Ag2ZnGeSeO3 [Cm]; ML-DFT-r2SCAN; mean lattice thermal conductivity with one isotope of each element at 300 K by the Boltzmann equation in r2SCAN: 0.8 W/(m K)
HfEuS3 [Pnma, #62]; ML-DFT-r2SCAN; mean lattice thermal conductivity with one isotope of each element at 300 K by the Boltzmann equation in r2SCAN: 2.3 W/(m K)
In7Sc2Ba3N11 [Cm, #8], at T = 300 K; ML-DFT-r2SCAN; isotopically pure lattice thermal conductivity: 4 W/(m K)
Li2Si3H2Pt3S5 [I-42d], temperature: 300; ML-DFT-r2SCAN; mean lattice thermal conductivity with one isotope of each element at 300 K by the Boltzmann equation in r2SCAN: 4 W/(m K)
W2CuSbO8 [C2/c, #15], at T = 300 K; ML-DFT-r2SCAN; isotopically pure lattice thermal conductivity: 1.8 W/(m K)
SnNiBi2S6 [R3, #146], at T = 300 K; ML-r2SCAN+U; isotopically pure lattice thermal conductivity: 1.9 W/(m K)
Be2Mg(PO4)2 [P1], at 300 K; ML-DFT-r2SCAN; isotopically pure lattice thermal conductivity: 12 W/(m K)
Ga2RhCuO4 [P-6m2, #187], at T = 300 K; ML-DFT-r2SCAN; isotopically pure lattice thermal conductivity: 39 W/(m K)
K2O [Fm-3m, #225], at T = 300 K; ML-DFT-r2SCAN; isotopically pure lattice thermal conductivity: 4 W/(m K)
ordered Hg0.2Cd0.8Se [I-4m2, #119]; ML-DFT-r2SCAN; mean lattice thermal conductivity with one isotope of each element at 300 K by the Boltzmann equation in r2SCAN: 1.4 W/(m K)
Nd2CuSe2O14Te2 [P321, #150], at T = 300 K; ML-DFT-r2SCAN; isotopically pure lattice thermal conductivity: 1.2 W/(m K)
Y4CaO9 [P2/c, #13]; ML-r2SCAN+rVV10; mean lattice thermal conductivity with one isotope of each element at 300 K by the Boltzmann equation in r2SCAN: 6 W/(m K)
wurtzite-kesterite SnZnAg2S4, temperature: 300; ML-r2SCAN+rVV10; mean lattice thermal conductivity with one isotope of each element at 300 K by the Boltzmann equation in r2SCAN: 0.7 W/(m K)
Mg3Sc3TiMn4O15 [P2221], at 300 K; ML-r2SCAN+U; isotopically pure lattice thermal conductivity: 8 W/(m K)
ordered Na1.5Rb0.5O [Ibam, #72], at T = 300 K; ML-DFT-r2SCAN; isotopically pure lattice thermal conductivity: 2.5 W/(m K)
Ta2NaKSi4O14 [Pc, #7], temperature: 300; ML-DFT-r2SCAN; mean lattice thermal conductivity with one isotope of each element at 300 K by the Boltzmann equation in r2SCAN: 1.5 W/(m K)
Ag8Cr2Zr2Ba3Ge3S20 [P-1, #2], at T = 300 K; ML-DFT-r2SCAN; isotopically pure lattice thermal conductivity: 0.5 W/(m K)
CaAs8 [P-1, #2], at T = 300 K; ML-DFT-r2SCAN; isotopically pure lattice thermal conductivity: 1.9 W/(m K)
Fe2Si3Ge12C [P-6m2, #187], at T = 300 K; ML-DFT-r2SCAN; isotopically pure lattice thermal conductivity: 21 W/(m K)
Al2Ag2SeS3 [P63/mmc, #194]; ML-r2SCAN+rVV10; mean lattice thermal conductivity with one isotope of each element at 300 K by the Boltzmann equation in r2SCAN: 1.7 W/(m K)
NbCa2SbO6 [P21/c, #14], at T = 300 K; ML-DFT-r2SCAN; isotopically pure lattice thermal conductivity: 2.4 W/(m K)
CaNiC2O6 [R-3, #148], at T = 300 K; ML-DFT-r2SCAN; isotopically pure lattice thermal conductivity: 7 W/(m K)
Mg3YP3 [P63/mmc, #194]; ML-r2SCAN+rVV10; mean lattice thermal conductivity with one isotope of each element at 300 K by the Boltzmann equation in r2SCAN: 5 W/(m K)
CsRb2AuPb2Sn2 [Pmmn], temperature: 300; ML-r2SCAN+rVV10; mean lattice thermal conductivity with one isotope of each element at 300 K by the Boltzmann equation in r2SCAN: 0.30 W/(m K)
VScPtO6 [P42nm, #102], at T = 300 K; ML-DFT-r2SCAN; isotopically pure lattice thermal conductivity: 8 W/(m K)
Sn3S8 [C2, #5]; ML-DFT-r2SCAN; mean lattice thermal conductivity with one isotope of each element at 300 K by the Boltzmann equation in r2SCAN: 1.2 W/(m K)
PrSbO4 [P21/c, #14], temperature: 300; ML-DFT-r2SCAN; mean lattice thermal conductivity with one isotope of each element at 300 K by the Boltzmann equation in r2SCAN: 4 W/(m K)
TiBi2MgO6 [P3m1, #156], at T = 300 K; ML-DFT-r2SCAN; isotopically pure lattice thermal conductivity: 2.4 W/(m K)
ScYO3 [P63cm, #185], at T = 300 K; ML-DFT-r2SCAN; isotopically pure lattice thermal conductivity: 11 W/(m K)
BiCuTe2 [P3m1], temperature: 300; ML-r2SCAN+rVV10; mean lattice thermal conductivity with one isotope of each element at 300 K by the Boltzmann equation in r2SCAN: 1.4 W/(m K)
Ga20In9Al3As32 [P-1, #2], at T = 300 K; ML-DFT-r2SCAN; isotopically pure lattice thermal conductivity: 14 W/(m K)
Ca2As2O5 [Pnma, #62], temperature: 300; ML-DFT-r2SCAN; mean lattice thermal conductivity with one isotope of each element at 300 K by the Boltzmann equation in r2SCAN: 3 W/(m K)